formula  functional  remark  ΔEf [eV atom⁻¹]
amorphous Si35Ge22Se43  ML-r²SCAN+rVV10  a learned potential made the glass  -0.13
amorphous Si54C46 at 2.056 g/cm³  ML-r²SCAN+rVV10  a learned potential made the glass  0.40
amorphous In66Mg27Sn7 oxide  ML-r²SCAN+rVV10  a learned potential made the glass  -2.01
Fe0.52B0.24Co0.12Ta0.12 metallic glass  ML-r²SCAN  a learned potential made the glass  -0.02
a-Ti0.59Si0.41Ox  ML-r²SCAN+rVV10  a learned potential made the glass  -3.13
a-Hf0.66Na0.34O1.49  ML-r²SCAN+rVV10  a learned potential made the glass  -3.39
amorphous Zn48In29Ga23 oxide  ML-r²SCAN+rVV10  a learned potential made the glass  -1.73
a-Zn0.44Al0.29W0.27O1.69  ML-r²SCAN+rVV10  a learned potential made the glass  -2.29
amorphous Ge20Se75S5  ML-r²SCAN+rVV10  a learned potential made the glass  -0.09
a-Te0.89Ga0.07Si0.04  ML-r²SCAN+rVV10  a learned potential made the glass  0.05
a-B0.49Nb0.39H0.12 (mass density 2.249 g cm⁻³)  ML-r²SCAN+rVV10  a learned potential made the glass  -0.21
amorphous Nb36Ga34H30 at 2.339 g/cm³  ML-r²SCAN+rVV10  a learned potential made the glass  -0.06
a-GeTeOx (Ge:Te = 79:21)  ML-r²SCAN+rVV10  a learned potential made the glass  -1.58
a-N0.47Fe0.43P0.1  ML-r²SCAN  a learned potential made the glass  -0.11
amorphous Hf74Zr19Al7 oxynitride with 16% N  ML-r²SCAN+rVV10  a learned potential made the glass  -3.34
a-In0.61Si0.28Zn0.11O1.59  ML-r²SCAN+rVV10  a learned potential made the glass  -2.14
amorphous Sn69Te31 oxide  ML-r²SCAN+rVV10  a learned potential made the glass  -1.57
amorphous Si78Fe22 oxide  ML-r²SCAN+rVV10  a learned potential made the glass  -2.83
amorphous boron-nitrogen-hydrogen (57 at.% B, 20 at.% N and 23 at.% H, mass density 2.378 g cm⁻³)  ML-r²SCAN+rVV10  a learned potential made the glass  -0.26
a-K0.82Si0.18O0.77  ML-r²SCAN+rVV10  a learned potential made the glass  -2.14
a-Sn0.56Si0.28Al0.16O1.92  ML-r²SCAN+rVV10  a learned potential made the glass  -2.24
amorphous Al85Mg15 oxide  ML-r²SCAN+rVV10  a learned potential made the glass  -3.19
Ta0.39Mo0.34Si0.27 metallic glass  ML-r²SCAN  a learned potential made the glass  -0.15
a-Al0.71N0.29 (mass density 2.442 g cm⁻³)  ML-r²SCAN+rVV10  a learned potential made the glass  -0.62
amorphous Ta30S64Te6  ML-r²SCAN+rVV10  a learned potential made the glass  -0.92
a-Te0.42La0.38Si0.14Hf0.06O1.81  ML-r²SCAN+rVV10  a learned potential made the glass  -2.52
amorphous silicon lanthanum oxynitride (Si0.58La0.42O0.535N0.837)  ML-r²SCAN+rVV10  a learned potential made the glass  -2.15
amorphous bismuth hafnium boron oxynitride (Bi0.5Hf0.41B0.09O0.421N0.856)  ML-r²SCAN+rVV10  a learned potential made the glass  -1.46
a-As0.57S0.32Se0.11  ML-r²SCAN+rVV10  a learned potential made the glass  0.00
a-Te0.37K0.36As0.27  ML-r²SCAN+rVV10  a learned potential made the glass  -0.44
amorphous Hf34Zr33Nb33 oxynitride with 31% N  ML-r²SCAN+rVV10  a learned potential made the glass  -2.80
amorphous Hf72Ni19P9 oxide  ML-r²SCAN+rVV10  a learned potential made the glass  -3.36